Machine-learning estimates, not calculations

1. ScRh₃(100) (Pm3̄m) on top of thallium antimony telluride (0001) (R3̄m): surrogate r²SCAN+rVV10 (remark: this method failed a lab check: work of separation) work per unit area to separate the interface into two free surfaces 1.53 J/m2
2. iridium(111)/Al-terminated aluminum diboride (0001) stack: surrogate r²SCAN+rVV10 (remark: this method has passed no lab check, and failed one on pairs that react) reversible work per unit area to separate the interface into two free surfaces 5.09 J/m2